## Sc3Hf2NbN6 (C2/m)
ML-r²SCAN results
C12: 127 GPa

## AgGeIr2SiY (P3m1)
ML-r²SCAN results
C12: 132 GPa